Estimated by a model fitted to DFT

Q: What does surrogate r²SCAN+rVV10 give for Pnma SrRuO3(100) on Fm-3m NaCl(110) (remark: this method failed a lab check: work of separation)?
A: The interfacial work of separation is 1.11 J/m².

Task: estimate the surrogate r²SCAN+rVV10 result for P63/mmc Nb4AlC3 (0001) grown on Cmc21 Mg2PN3 (100) (remark: this method failed a lab check: work of separation).
Answer: interfacial work of separation 1.63 J/m²

Task: estimate the surrogate r²SCAN+rVV10 result for P63/mmc AuSn (10-11) grown on Fm-3m NbC (100).
Answer: interfacial work of separation 1.61 J/m²

Task: estimate the surrogate r²SCAN+rVV10 result for I4/mmm Gd2BiO2 (101) grown on P63/mmc Sr (0001).
Answer: interfacial work of separation 1.57 J/m²

Task: estimate the surrogate r²SCAN+rVV10 result for Pm-3m TiRu (110) grown on P212121 BaGeO3 (001) (remark: this method failed a lab check: work of separation).
Answer: interfacial work of separation 1.17 J/m²

Q: What does surrogate r²SCAN+rVV10 give for Fm-3m Co2MnSi(111) on Pm-3m ThRh3(111)?
A: The interfacial work of separation is 3.94 J/m².

Task: estimate the surrogate r²SCAN+rVV10 result for Fm-3m ScSe (100) grown on Pm-3m ZrRu (111).
Answer: interfacial work of separation 2.76 J/m²

Task: estimate the surrogate r²SCAN+rVV10 result for Tl (0001) in contact with TiAl-ended antiperovskite-structured Ti3AlN (111) (remark: this method has passed no lab check, and failed one on pairs that react).
Answer: interfacial work of separation 1.85 J/m²

Task: estimate the surrogate r²SCAN+rVV10 result for R-3 Pd20Te7 (11-20) grown on P63/mmc Pm (0001).
Answer: interfacial work of separation 3.18 J/m²

Task: estimate the surrogate r²SCAN+rVV10 result for P42/nmc HfO2 (001) grown on R-3m RbHoO2 (10-14).
Answer: interfacial work of separation 1.05 J/m²

Q: What does surrogate r²SCAN+rVV10 give for Fm-3m K2PtCl6 (110) grown on P21/c Ba3As14 (010)?
A: The interfacial work of separation is 0.55 J/m².

Q: What does surrogate r²SCAN+rVV10 give for P-62m Pd2Ge(10-10) on P6/mmm YB2(10-11)?
A: The interfacial work of separation is 3.09 J/m².